Estimated by a model fitted to DFT

{"compound": "h-boron nitride", "system": "chlorine–rhenium complex (Cl_{N}–Re_{B})", "method": "ML-predicted DFT-HSE06", "binding energy of the complex for p-type limit, EF = Ev (positive = bound) [eV]": -2.33}
{"compound": "IGZO (InGaZnO₄)", "space_group": "P2/m", "system": "cadmium–sodium complex (Cd_{Zn}–Na_{Ga}), chemically ordered alloy", "method": "estimated DFT-HSE06", "binding energy of the complex for Cd_{Zn}⁰ + Na_{Ga}²⁻ ⇌ (Cd_{Zn}–Na_{Ga})²⁻ (positive = bound) [eV]": 0.01}
{"compound": "germanium (Ge)", "system": "barium–nitrogen complex (Ba_{Ge}–N_{Ge})", "method": "ML-estimated DFT-HSE06", "binding energy of the complex for neutral pair from neutral constituents (positive = bound) [eV]": 2.29}
{"compound": "hexagonal lanthanum oxide", "system": "lutetium–vacancy complex (Lu_{La}–V_{La})", "method": "surrogate DFT-HSE06", "binding energy of the complex for Lu_{La}⁰ + V_{La}¹⁻ ⇌ (Lu_{La}–V_{La})¹⁻ (positive = bound) [eV]": 0.4}
{"compound": "gallium nitride (GaN)", "system": "calcium–chlorine complex (Ca_{Ga}–Clᵢ)", "method": "ML-predicted DFT-HSE06", "binding energy of the complex for EF = Ev + Eg/2 (positive = bound) [eV]": 1.01}
{"compound": "HfSiO4", "space_group": "I41/amd", "system": "As on Hf's site next to Ba on Hf's site", "method": "estimated DFT-HSE06", "binding energy of the complex for p-type limit, EF = Ev (positive = bound) [eV]": 0.38}
{"compound": "cuprite (cuprous oxide)", "system": "fluorine–rhenium complex (F_{O}–Re_{Cu})", "method": "surrogate DFT-HSE06", "binding energy of the complex for F_{O}⁰ + Re_{Cu}¹⁺ ⇌ (F_{O}–Re_{Cu})¹⁺ (positive = bound) [eV]": 1.27}
{"compound": "alpha-quartz silica", "system": "hafnium–phosphorus complex (Hf_{Si}–P_{O})", "method": "ML-predicted DFT-HSE06", "binding energy of the complex for Hf_{Si}⁰ + P_{O}¹⁻ ⇌ (Hf_{Si}–P_{O})¹⁻ (positive = bound) [eV]": 0.41}